# ML estimates for materials that may not exist (not simulated directly)

ML-r2SCAN+U predicts that Fe₂W₃O₁₂ (iron tungsten oxide) in Pc, no. 7 has a ΔHf of -1.99 eV/atom. ML-r2SCAN+rVV10 predicts that BaGa38N38 in P-1 has a ΔHf of -0.60 eV/atom. ML-r2SCAN+U gives Lu15TiCu9NiPt2O40 in P-1 a ΔHf of -2.62 eV/atom. ML-r²SCAN predicts that TaNb2Si2 in P4/mbm has a ΔHf of -0.64 eV/atom. ML-r2SCAN+U gives Tl₃MoF₆ (thallium molybdenum fluoride) in R3̄, no. 148 a ΔHf of -2.26 eV/atom. ML-r²SCAN gives intermetallic MgYCo₂Al₂ in Imm2, no. 44 a ΔHf of -0.26 eV/atom. ML-r²SCAN gives intermetallic La₃Pd₃Cu in C2/m, no. 12 a ΔHf of -0.69 eV/atom. ML-revTPSS gives Sc9Al4Fe42Co12Ge11 in Fm-3m a ΔHf of -0.23 eV/atom.